Estimated by a model fitted to DFT

Calculations on Fe_i migration in diamond-cubic Si (q = +2) with ML-HSE06 hybrid DFT yield a migration barrier of 0.82 eV.

With ML-r2SCAN meta-GGA, we obtain for Sb migration by the interstitial mechanism in ZrSiO4 in I41/amd (zircon-type, charge +3) a migration barrier of 1.47 eV.

Calculations on Bi migration by the interstitial mechanism in ZnO in P63mc (wurtzite, charge +5) with surrogate r2SCAN meta-GGA yield a migration barrier of 1.87 eV.

Calculations on Li migration by the vacancy mechanism in Y2O3 in Ia-3 (bixbyite, on Y's site, paired with a vacancy of Y, charge -5) with ML-HSE06 hybrid DFT yield a migration barrier of 1.9 eV.

With ML-estimated HSE06 hybrid DFT, we obtain for Ge-vacancy-assisted migration of Ge-site C in diamond-cubic Ge (q = -1) a migration barrier of 2.35 eV.

With ML-r2SCAN meta-GGA, we obtain for Ca_i migration in zinc-blende BN (q = +2) a migration barrier of 2 eV.

With ML-HSE06 hybrid DFT, we obtain for Ti_i migration in orthorhombic Si2N2O (q = +4) a migration barrier of 1.27 eV.

Calculations on As migration by the interstitial mechanism in Sc2O3 in Ia-3 (bixbyite, charge -1) with estimated r2SCAN meta-GGA yield a migration barrier of 1.18 eV.

With surrogate HSE06 hybrid DFT, we obtain for As_i migration in garnet Al5Y3O12 (q = -1) a migration barrier of 0.73 eV.

Calculations on Ta_i migration in θ-Al2O3 (q = +5) with ML-estimated HSE06 hybrid DFT yield a migration barrier of 2.54 eV.

Calculations on Ge_i migration in tetragonal SnO (q = 0) with ML-r2SCAN meta-GGA yield a migration barrier of 0.83 eV.

With ML-HSE06 hybrid DFT, we obtain for S_i migration in zinc-blende CdTe (q = 0) a migration barrier of 0.65 eV.

With ML-predicted r2SCAN meta-GGA, we obtain for Sb_i migration in zinc-blende AlAs (q = +1) a migration barrier of 0.97 eV.

Calculations on P-vacancy-assisted migration of P-site O in zinc-blende GaP (q = -2) with estimated r2SCAN meta-GGA yield a migration barrier of 2.81 eV.

With estimated r2SCAN meta-GGA, we obtain for Sb_i migration in rhombohedral YOF (q = +5) a migration barrier of 3.04 eV.

Calculations on N_i migration in α-quartz GeO2 (q = +1) with ML-estimated HSE06 hybrid DFT yield a migration barrier of 1.85 eV.

With estimated r2SCAN meta-GGA, we obtain for K migration by the interstitial mechanism in ZrO2 in P42/nmc (tetragonal, charge +1) a migration barrier of 1.66 eV.

With ML-HSE06 hybrid DFT, we obtain for Zn migration by the interstitial mechanism in In2O3 in Ia-3 (bixbyite, charge 0) a migration barrier of 0.51 eV.

Calculations on Ti_i migration in zinc-blende GaSb (q = +1) with ML-predicted r2SCAN meta-GGA yield a migration barrier of 1.37 eV.

With ML-estimated HSE06 hybrid DFT, we obtain for Ge_i migration in zinc-blende ZnSe (q = -2) a migration barrier of 0.87 eV.

With surrogate r2SCAN meta-GGA, we obtain for Ag_i migration in diamond-cubic C (q = -1) a migration barrier of 5.14 eV.

Calculations on N migration by the interstitial mechanism in BeO in P63mc (wurtzite, charge +3) with ML-r2SCAN meta-GGA yield a migration barrier of 2.14 eV.

Calculations on S_i migration in 3C-SiC (q = -2) with ML-estimated r2SCAN meta-GGA yield a migration barrier of 1.87 eV.

With estimated r2SCAN meta-GGA, we obtain for Be_i migration in fluorite-type CaF2 (q = +2) a migration barrier of 0.96 eV.